Machine-learning estimates, not calculations

Compound	Method	Remark	Work of separation per unit area [J m⁻²]
silver subfluoride (10-10)/copper gallium telluride (110) junction	ML-estimated r²SCAN+rVV10	this method failed a lab check: work of separation	1.09